These calculated values have been blurred a little, so none is exact

- 4H-SiC, nearest-neighbor pair of a Sc_Si substitution and a B atom occupying a C site: approximate HSE06 (remark: B_C–Sc_Si can rearrange into a lower defect) binding energy for B_C(0) + Sc_Si(0) → B_C–Sc_Si(0) 1.82 eV
- monoclinic HfO2, F on O's site next to Sc on Hf's site: approximate HSE06 pair binding energy at total charge -1 -0.06 eV